Surrogate-model predictions

According to ML-estimated HSE06, the vacancy-nickel pair (V(Si)–Ni(i)) in 4H-SiC (remark: shallow levels aren't counted) has a (2-/-) level relative to the valence band maximum of 2.11 eV.

At the surrogate HSE06 level, Li on Hf's site next to interstitial Li in monoclinic HfO2 (space group P21/c) (remark: shallow levels aren't counted) shows a (0/+) level relative to the valence band maximum of 0.76 eV.

At the ML-predicted HSE06 level, the silver-germanium pair (AgSi–GeSi) in Si (remark: shallow levels aren't counted) shows a (0/+) level relative to the valence band maximum of 0.19 eV.

At the estimated HSE06 level, Cl on N's site next to Hf on Al's site in wurtzite AlN (space group P63mc) (remark: shallow levels aren't counted) shows a (+/2+) level relative to the valence band maximum of 3.72 eV.

At the surrogate HSE06 level, the lanthanum-lithium pair (LaHf–LiZr) in ordered Hf0.5Zr0.5O2 (space group Pc) (ordered alloy structure) shows a pair binding energy for La(Hf)[-] + Li(Zr)[-] → (La(Hf)–Li(Zr))[2-] (energy cost of separating the pair) of 0.68 eV.

At the surrogate HSE06 level, the gallium-lithium pair (GaAl–LiAl) in α-Al2O3 (remark: shallow levels aren't counted) shows a (0/+) level's depth below the conduction band minimum of 7.35 eV.